1. AlH3SiCO3 in R-3: ML-DFT (r2SCAN) electronic permittivity by r2SCAN 2.38